Calculated results with some random noise added

Q: What does approximate HSE give for Ca on Hf's site next to Si on Hf's site in monoclinic HfO2 [P21/c] (remark: some electrons of Ca_Hf–Si_Hf(-3) may be the host's own; some electrons of Ca_Hf–Si_Hf(-4) may be the host's own; Ca_Hf–Si_Hf(-4) may not be converged)?
A: The (-3/-4) transition level above the valence band is 5.43 eV.

Q: What does approximate HSE give for the Mg-As pair (MgSi–AsSi) in α-quartz O₂Si [#154] (remark: As_Si–Mg_Si(-3) has rearranged away from the named sites; the host may rearrange around As_Si–Mg_Si(-3); As_Si–Mg_Si(-3) may not be converged)?
A: The (-1/-3) transition level above the valence band is 6.05 eV.

Q: What does approximate HSE give for the O-Ga pair (Oᵢ–Ga_Al) in corundum (Al₂O₃)?
A: The (0/-2) transition level above the valence band is 4.25 eV.

Q: What does approximate HSE give for the vacancy-O pair (VN–ON) in wurtzite AlN [#186]?
A: The (0/-1) acceptor level above the valence band is 4.65 eV.

Task: estimate the approximate HSE result for interstitial N in wurtzite GaN [P63mc].
Answer: (+3/+2) triple donor level above the valence band -0.4 eV

Q: What does approximate HSE give for the N-La pair (NO–LaZr) in monoclinic HfO₄Zr [#7] (ordered mixed crystal)?
A: The (0/-2) transition level above the valence band is 2.26 eV.

Q: What does approximate HSE give for the N-Al pair (NO–AlSi) in zircon-type O₄SiZr (remark: the host may rearrange around Al_Si–N_O(+2))?
A: The (+2/-1) transition level above the valence band is 1.6 eV.

Q: What does approximate HSE give for N on O's site next to Na on Mg's site in MgO [Fm-3m]?
A: The (-1/-2) double acceptor level above the valence band is 3.06 eV.